Approximate values from a learned model for materials that may not exist (not calculations)

Calculations on a neutral missing O atom (v$_\text{O}$) in NiBi$_{2}$O$_{6}$ in P321, no. 150 (in the oxygen-rich limit) with ML-r²SCAN yield a ΔE$_{f}$ of 1.29 eV. With ML-r²SCAN+rVV10 with HSE06 band edges, we obtain for dysprosium chloride (021) (Cmcm) on top of barium titanate (210) (P4mm) (remark: 4f levels left out) a valence band offset E$_{v}$(film) − E$_{v}$(substrate) of -0.47 eV. Calculations on a neutral missing Pt atom (v$_\text{Pt}$) in La$_{2}$YPt$_{3}$ in P6/mmm, no. 191 (in the platinum-rich limit) with ML-r²SCAN yield a ΔE$_{f}$ of 2.57 eV. With ML-r²SCAN, we obtain for AuSr on amorphous Al2O3 (remark: a learned potential made the glass; this method failed a lab check) a gate electrode EWF of 3.29 eV.